# A fitted model's guesses for possibly hypothetical materials (not calculations)

| crystal | space group | case | functional | remark | result |
|---|---|---|---|---|---|
| Mg3PdAu2 | P4/mmm | - | ML-DFT-r2SCAN | - | plasma frequency ωp 7.90 eV |
| amorphous Si0.9P0.1O2.05 on SiGe3 | - | - | ML-r2SCAN with hybrid band edges | a learned potential made the glass; this method failed a lab check | conduction band offset (barrier for electrons) 3.94 eV |
| amorphous aluminum lanthanum silicon strontium oxide (Al0.33La0.31Si0.31Sr0.05O1.63) | - | - | ML-DFT-HSE06 | a learned potential made the glass | predicted energy gap including band tails 5.56 eV |
| lanthanum magnesium silicide (LaMg5Si2) | Immm | - | ML-r2SCAN+rVV10 | - | compression modulus 56 GPa |
| intermetallic Be5Zn3 | Cmmm | - | ML-DFT-r2SCAN | - | shear modulus of elasticity 66 GPa |
| SrTiO3 deposited on 3C-SiC | - | - | ML-r2SCAN with hybrid band edges | a learned potential made the glass; this method failed a lab check | conduction band offset (barrier for electrons) 2.36 eV |
| intermetallic Ti2Ni2Ag | P4/mbm | - | ML-DFT-r2SCAN | - | ΔHf -0.28 eV per atom |
| potassium niobium molybdenum bromide (K8Nb3Mo9Br36) | C2/m | - | ML-r2SCAN+rVV10 | - | conduction-band effective mass 14.6 m₀ |
| Cu2Sb/Cd2SeTe(001) interface | - | - | ML-DFT-r2SCAN | - | interfacial energy per unit area (γ_int) 0.49 J/m2 |
| SiC(11−20) (4H structure)/W(110) interface | - | - | ML-r2SCAN+rVV10 with HSE06 band edges | - | electron barrier height 1.39 eV |
| F6 Ni3 Pt1 Te2 | Pc | - | ML-r2SCAN+rVV10 | - | predicted band-gap energy 0.23 eV |
| chalcopyrite MgSnSb2 | - | (110) surface plane, from the bulk band edges | ML-DFT-HSE06 | - | VBM depth below vacuum 5.04 eV |